# Output of a DFT surrogate for known or invented materials

With ML-r²SCAN+U and HSE06, we obtain for hexagonal SrMnP₂O₇ (strontium manganese pyrophosphate) in P6₃mc a static k value of 8.8.

Calculations on melt-quenched amorphous Ge₀.₆₃Te₀.₂₇S₀.₁ with ML-r²SCAN+rVV10 (remark: a learned potential made the glass) yield a gravimetric density of 5.14 g/cm^3.